A fitted model's guesses for possibly hypothetical materials

When tantalum nitride (101̄0) (P6̄m2)/rubidium iodide (100) is calculated with ML-r²SCAN+rVV10 with HSE06 band edges (remark: this method failed a lab check), the Schottky barrier to the valence band is 1.0 eV.
When P63/mmc NiSb(10-11) on Amm2 BaTiO3(010) is calculated with ML-r²SCAN+rVV10 with HSE06 band edges (remark: this method failed a lab check), the Schottky barrier to the valence band is 3.3 eV.
We ran ML-r²SCAN+rVV10 with HSE06 band edges on Fm-3m NdSe(100) on P4/nmm BiOI(001) (remark: this method failed a lab check; 4f levels left out) and found that its Schottky barrier to the valence band is 2.7 eV.
When LiZn(100)/strontium bismuth tantalate (100) is calculated with ML-r²SCAN+rVV10 with HSE06 band edges (remark: this method failed a lab check), the Schottky barrier to the valence band is 3.2 eV.
When palladium silicide (101̄0)/Ba₂ZnAs₂(010) is calculated with ML-r²SCAN+rVV10 with HSE06 band edges (remark: this method failed a lab check), the Schottky barrier to the valence band is 0.6 eV.
When PrHg(100)/copper scandium oxide (112̄0) is calculated with ML-r²SCAN+rVV10 with HSE06 band edges (remark: this method failed a lab check; 4f levels left out), the Schottky barrier to the valence band is 2.7 eV.
We ran ML-r²SCAN+rVV10 with HSE06 band edges on rhodium(111)/iron diphosphide (101) (remark: this method failed a lab check) and found that its Schottky barrier to the valence band is 0.9 eV.
When PdCu₃(100)/cobalt(II,III) oxide (100) is calculated with ML-r²SCAN+rVV10 with HSE06 band edges (remark: this method failed a lab check), the Schottky barrier to the valence band is 1.9 eV.
When Fm-3m Ag(110) on I4122 MgSb2(100), fit 3 is calculated with ML-r²SCAN+rVV10 with HSE06 band edges (remark: this method failed a lab check), the Schottky barrier to the valence band is 0.5 eV.
We ran ML-r²SCAN+rVV10 with HSE06 band edges on CaAg(010)/CaIn₂P₂(0001) (remark: this method failed a lab check) and found that its Schottky barrier to the valence band is 0.1 eV.
We ran ML-r²SCAN+rVV10 with HSE06 band edges on Hf₃AlN(001)/gallium phosphide (111)A, fit 2 (remark: this method failed a lab check) and found that its Schottky barrier to the valence band is 1.1 eV.
We ran ML-r²SCAN+rVV10 with HSE06 band edges on LiPb(112̄0)/CaO₂H₂(0001) (remark: this method failed a lab check) and found that its Schottky barrier to the valence band is 4.3 eV.
When trimolybdenum silicide (100)/SiGe(110) is calculated with ML-r²SCAN+rVV10 with HSE06 band edges (remark: this method failed a lab check), the Schottky barrier to the valence band is 0.2 eV.
When yttrium monosilicide (010)/calcium fluoride (111), fit 2 is calculated with ML-r²SCAN+rVV10 with HSE06 band edges (remark: this method failed a lab check), the Schottky barrier to the valence band is 7.9 eV.
We ran ML-r²SCAN+rVV10 with HSE06 band edges on platinum ditelluride (0001)/barium zirconate (110), fit 2 (remark: this method failed a lab check) and found that its Schottky barrier to the valence band is 2.7 eV.
When Pt₆Si₅(001)/AlInP₂(100) [zincblende (110)] is calculated with ML-r²SCAN+rVV10 with HSE06 band edges (remark: this method failed a lab check), the Schottky barrier to the valence band is 1.1 eV.
When TiTc(100)/tin monoxide (001) is calculated with ML-r²SCAN+rVV10 with HSE06 band edges (remark: this method failed a lab check), the Schottky barrier to the valence band is 0.3 eV.
When rhodium silicide (110)/magnesium oxide (100), fit 2 is calculated with ML-r²SCAN+rVV10 with HSE06 band edges (remark: this method failed a lab check), the Schottky barrier to the valence band is 3.4 eV.
When Im-3m K(100) on P42/mnm PdO2(100) is calculated with ML-r²SCAN+rVV10 with HSE06 band edges (remark: this method failed a lab check), the Schottky barrier to the valence band is 1.2 eV.
We ran ML-r²SCAN+rVV10 with HSE06 band edges on Cmcm V2B3(010) on P2/c ZnWO4(010) (remark: this method failed a lab check) and found that its Schottky barrier to the valence band is 4.0 eV.
We ran ML-r²SCAN+rVV10 with HSE06 band edges on body-centered cubic tungsten(110)/potassium lanthanum sulfide (0001) (remark: this method failed a lab check) and found that its Schottky barrier to the valence band is 0.3 eV.
We ran ML-r²SCAN+rVV10 with HSE06 band edges on BaNb₄O₆(001)/CaIn₂P₂(0001) (remark: this method failed a lab check) and found that its Schottky barrier to the valence band is 0.2 eV.
When AuSn(101̄0)/thallium antimony telluride (0001) is calculated with ML-r²SCAN+rVV10 with HSE06 band edges (remark: this method failed a lab check), the Schottky barrier to the valence band is 0.1 eV.
We ran ML-r²SCAN+rVV10 with HSE06 band edges on Cmcm TiSi2(010) on P41212 TeO2(101) (remark: this method failed a lab check) and found that its Schottky barrier to the valence band is 2.7 eV.
When zirconium monotelluride (101̄0)/sodium chloride (100) is calculated with ML-r²SCAN+rVV10 with HSE06 band edges (remark: this method failed a lab check), the Schottky barrier to the valence band is 3.0 eV.
We ran ML-r²SCAN+rVV10 with HSE06 band edges on R-3m PtCoO2(0001) on Pm-3m UO3(110) (remark: this method failed a lab check) and found that its Schottky barrier to the valence band is 1.9 eV.
When platinum(111)/barium oxide (100), fit 2 is calculated with ML-r²SCAN+rVV10 with HSE06 band edges (remark: this method failed a lab check), the Schottky barrier to the valence band is 1.4 eV.
We ran ML-r²SCAN+rVV10 with HSE06 band edges on LaZn(110)/CaMg₂Bi₂(0001) (remark: this method failed a lab check) and found that its Schottky barrier to the valence band is 0.1 eV.
We ran ML-r²SCAN+rVV10 with HSE06 band edges on Ti₂AlN(0001)/zinc oxide (101̄0) (remark: this method failed a lab check) and found that its Schottky barrier to the valence band is 2.6 eV.
When FeAl₃Si₂(001)/cubic lanthanum oxide (110) is calculated with ML-r²SCAN+rVV10 with HSE06 band edges (remark: this method failed a lab check), the Schottky barrier to the valence band is 4.0 eV.
We ran ML-r²SCAN+rVV10 with HSE06 band edges on vanadium aluminum carbide (0001)/boron suboxide (011̄2) (remark: this method failed a lab check) and found that its Schottky barrier to the valence band is 2.0 eV.
When dicobalt silicide (001)/potassium hydride (100) is calculated with ML-r²SCAN+rVV10 with HSE06 band edges (remark: this method failed a lab check), the Schottky barrier to the valence band is 3.4 eV.